- amorphous Si56Al30Y14 oxynitride with 24% N: ML-r²SCAN (remark: a learned potential made the glass) predicted electronic gap counting tail states 3.7 eV
- rhombohedral ITc in R-3m: ML-HSE predicted band gap 0.4 eV
- Sr3Sc2WO9 in Amm2, (113) surface, from the bulk band edges: ML-r²SCAN ionization energy 5.9 eV
- cubic CPbTi3 in Pm-3m: ML-r2SCAN, quasi-harmonic to first order direction-averaged linear expansion coefficient αL(300 K) computed with the r2SCAN functional 7 ×10⁻⁶ K⁻¹
- Sr4Si3Sn5Pd9 in I4/mmm: ML-r²SCAN B0 85 GPa
- orthorhombic germanium disulfide (GeS2) in Fdd2, F incorporated on the S sublattice (F_S): ML-HSE (remark: further charges may be stable) trap level Et − Ev (+/0) 1.8 eV
- tetragonal AsCCr3 in I4/mcm, neutral C vacancy (V_C), C-rich: ML-r²SCAN formation energy E_f 0.9 eV
- amorphous Hf65Zr28Si7 oxynitride with 18% N: ML-r2SCAN with HSE06's shift (remark: a learned potential made the glass; this method failed a lab check) predicted optical band gap (Tauc) 3.9 eV
- β-Al0.25In0.5Ga1.25O3/β-Al0.75In0.5Ga0.75O3 on β-Ga2O3(010): an ML model of a dielectric-dependent hybrid + SOC (remark: this method failed a lab check) band offset CBM(β-Al0.75In0.5Ga0.75O3) − CBM(β-Al0.25In0.5Ga1.25O3) 0.3 eV
- orthorhombic Cs5H4I in Immm: ML-r2SCAN+rVV10 me* 0.6 m_e
- amorphous V15Te71Se14: ML-r2SCAN+D3 (remark: a learned potential made the glass) ΔEf -0.1 eV per atom
- Pd7Se2 (100) [P21/c] on V2O5 (001) [P21/m]: ML-r2SCAN+rVV10 with HSE06 band edges (remark: this method failed a lab check) Schottky barrier to the conduction band 0.3 eV
- tetragonal Ni3V in I4/mmm, (301)-oriented surface: ML-r²SCAN workfunction 4.6 eV
- Y5Si2Bi in I4/mcm, (100) surface: ML-r²SCAN workfunction 3.3 eV
- Mg8Zr4Ti3GeO24 in I4mm, (001) surface: ML-r²SCAN ionization energy 6.3 eV
- monoclinic BiGaO6Sr3 in P21/c, (001)-oriented surface: ML-r²SCAN ionization energy 4.1 eV
- TlMo6Se8 in P-3: ML-r²SCAN enthalpy of formation -0.6 eV per atom
- monoclinic Fe4O8Si in C2/m, interstitial Si (Si_i): ML-r2SCAN with HSE06 band edges (remark: further charges may be stable) trap level Et − Ev (0/-) 3.0 eV
- amorphous Sn–Si–Zn–Al–O (21.1 at.% Sn, 7.4 at.% Si, 4.6 at.% Zn, 2.1 at.% Al and 64.8 at.% O): ML-r2SCAN+rVV10 (remark: a learned potential made the glass) volumetric mass density 5.4 g cm⁻³
- triclinic CuF22Nb4 in P-1: ML-r2SCAN+rVV10 enthalpy of formation -3.2 eV per atom
- amorphous Si49La29Fe22 oxynitride with 37% N: ML-r²SCAN (remark: a learned potential made the glass) ΔEf -2.4 eV per atom
- ZnCdTe (Zn content 31.25%)/Hg0.375Cd0.625S0.25Te0.75, strained to CdTe (001): ML-HSE06 + SOC (remark: this method failed a lab check) band offset VBM(Zn0.3125Cd0.6875Te) − VBM(Hg0.375Cd0.625S0.25Te0.75) -0.1 eV
- amorphous NiSiB (atomic ratio Ni:Si:B = 11:68:21): ML-r²SCAN (remark: a learned potential made the glass) energy of formation 0.2 eV per atom
- rhombohedral BaCr2O8Rb2 in R-3m, (0001)-oriented surface, from the bulk band edges: ML-HSE ionization energy 5.9 eV